Estimated by a model fitted to DFT

the TaC(110) (rock salt structure)–Pb(001) interface was studied in estimated r2SCAN+rVV10 (remark: this method has passed no lab check, and failed one on pairs that react), where its W_sep equals 2.09 J/m².

C2/m As2Te3(100) on P63mc ZnO(10-10) was studied in estimated r2SCAN+rVV10, where its W_sep equals 0.36 J/m².